Machine-learning estimates, not calculations

Formula, Functional, Remark, Work of separation (WoS) [J/m2]
Fd-3m Fe3O4(110) on Fm-3m Li2Se(110), estimated r²SCAN+rVV10, this method failed a lab check: work of separation, 1.4